Estimated by a model fitted to DFT

| formula | theory | remark | result |
|---|---|---|---|
| Pm-3m LaMg(110) on P21/m Ta2Se3(10-1) | ML-r2SCAN+rVV10 | - | interface separation energy 1.53 J m-2 |
| YB₆ (110) [Pm-3m]/ZrO₂ (110) [Fm-3m] | ML-r2SCAN+rVV10 | this method failed a lab check: work of separation | interface separation energy 1.59 J m-2 |
| R-3m AgInO2(01-12) on Pa-3 MgSe2(100) | ML-r2SCAN+rVV10 | - | interface separation energy 1.04 J m-2 |
| MgAl₂O₄ (111) [Fd-3m]/LaInO₃ (110) [Pnma] | ML-r2SCAN+rVV10 | - | interface separation energy 2.31 J m-2 |
| Al (100) [Fm-3m]/Mg₂Sn (111) [Fm-3m] | ML-r2SCAN+rVV10 | this method failed a lab check: work of separation | interface separation energy 0.93 J m-2 |
| ThIr₅ (10-10) [P6/mmm]/Nb₅Se₄ (100) [I4/m] | ML-r2SCAN+rVV10 | - | interface separation energy 1.86 J m-2 |
| PtSn₂ (110) [Fm-3m]/RbCl (110) [Fm-3m] | ML-r2SCAN+rVV10 | this method failed a lab check: work of separation | interface separation energy 0.38 J m-2 |
| Pm-3m FeCo(110) on Pm-3m SrTl(111) | ML-r2SCAN+rVV10 | - | interface separation energy 2.08 J m-2 |
| P63/mmc Zr2N2S(0001) on Pmn21 Cu2MgSiSe4(110) | ML-r2SCAN+rVV10 | - | interface separation energy 0.56 J m-2 |
| I4/mmm Sm2O2Te(103) on I-42m Ag2ZnSnS4(110) | ML-r2SCAN+rVV10 | - | interface separation energy 0.68 J m-2 |
| ZrSiS (001) [P4/nmm]/Fe₂O₃ (0001) [R-3c] | ML-r2SCAN+rVV10 | this method failed a lab check: work of separation | interface separation energy 0.62 J m-2 |
| Sn (100)/Pd-terminated PdCoO₂ (0001) | ML-r2SCAN+rVV10 | this method has passed no lab check, and failed one on pairs that react | work of interfacial separation per unit area 3.87 J m-2 |
| W (111) [Im-3m]/AuZn (111) [Pm-3m] | ML-r2SCAN+rVV10 | - | interface separation energy 4.17 J m-2 |
| NiB (010) [Cmcm]/W (110) [Im-3m] | ML-r2SCAN+rVV10 | - | interface separation energy 4.5 J m-2 |
| InI (010) [Cmcm]/InNbO₄ (11-1) [P2/c] | ML-r2SCAN+rVV10 | - | interface separation energy 0.47 J m-2 |
| C2/m Ni3Sn4(100) on P63/mmc ZrNi3(10-11) | ML-r2SCAN+rVV10 | - | interface separation energy 3.65 J m-2 |
| Os (10-10) [P6₃/mmc]/TiH₂ (112) [I4/mmm] | ML-r2SCAN+rVV10 | - | interface separation energy 3.74 J m-2 |
| Ni(111) on C(110) (diamond structure) | ML-r2SCAN+rVV10 | this method failed its lab check | work of interfacial separation per unit area 4.65 J m-2 |
| Lu (0001) [P6₃/mmc]/Sr₂NI (0001) [R-3m] | ML-r2SCAN+rVV10 | this method failed a lab check: work of separation | interface separation energy 0.6 J m-2 |
| Fm-3m Co2MnSn(100) on P-6m2 MoP(10-11) | ML-r2SCAN+rVV10 | - | interface separation energy 4.39 J m-2 |
| ScSi (111) [Cmcm]/NbN (100) [Fm-3m] | ML-r2SCAN+rVV10 | - | interface separation energy 2.17 J m-2 |
| Os (10-10) [P6₃/mmc]/Mo₃Te₄ (10-11) [R-3] | ML-r2SCAN+rVV10 | - | interface separation energy 2 J m-2 |
| Fm-3m Ag(111) on C2/m Sb2AsS2(20-1) | ML-r2SCAN+rVV10 | this method failed a lab check: work of separation | interface separation energy 0.86 J m-2 |
| Mo₅Si₃ (100) [I4/mcm]/TbAsO₄ (110) [I4₁/amd] | ML-r2SCAN+rVV10 | this method failed a lab check: work of separation | interface separation energy 1.38 J m-2 |